Approximate values from a learned model for possibly hypothetical materials (not first-principles results):

ML-r2SCAN+rVV10 with HSE06 band edges run on Sr2TiO4(001) [I4/mmm]/Cu3TaTe4(100) [P-43m] heterojunction finished: conduction offset (film less substrate) = 0.96 eV
ML-r²SCAN run on Mg8Zn7Si8O31 (P3m1), T = 300 K finished: frequency below which heat is carried (90%) = 185 cm-1